Machine-learning estimates, not calculations

cubic YSb(100) deposited on fcc Au(100) by surrogate r2SCAN+rVV10 => work of separation 1.7 J/m²
kagome CoSn(10-10) deposited on orthorhombic CsPbBr3(010) by surrogate r2SCAN+rVV10 (remark: this method failed a lab check: work of separation) => work of separation 0.8 J/m²
cubic RuAl(110) deposited on tetragonal Ta2B(211) by surrogate r2SCAN+rVV10 => work of separation 5.1 J/m²
bcc Li(110) deposited on bcc W(110) by surrogate r2SCAN+rVV10 => work of separation 2.4 J/m²
cubic AuZn(100) deposited on cubic GaAs(100) by surrogate r2SCAN+rVV10 (remark: this method failed a lab check: work of separation) => work of separation 1.6 J/m²
C15 YRh2(100) deposited on hexagonal Mg(10-10) by surrogate r2SCAN+rVV10 => work of separation 2.8 J/m²
hexagonal Mo2GaC(10-12) deposited on trigonal Ti2O(10-10) by surrogate r2SCAN+rVV10 => work of separation 5.4 J/m²
WC-type MoP(10-10) deposited on SiO2(100) (I-42d) by surrogate r2SCAN+rVV10 (remark: this method failed a lab check: work of separation) => work of separation 1.4 J/m²
Pm-3m LaZn(111) on I4/mmm In(101) by surrogate r2SCAN+rVV10 => work of separation 2 J/m²
hexagonal Co(0001) deposited on orthorhombic BiF3(010) by surrogate r2SCAN+rVV10 (remark: this method failed a lab check: work of separation) => work of separation 0.7 J/m²
tetragonal BaMoO4(001) deposited on tetragonal Cu2CdSnS4(001) by surrogate r2SCAN+rVV10 => work of separation 0.5 J/m²
cubic TiIr3(110) deposited on rhombohedral CuRhO2(10-14) by surrogate r2SCAN+rVV10 (remark: this method failed a lab check: work of separation) => work of separation 3.3 J/m²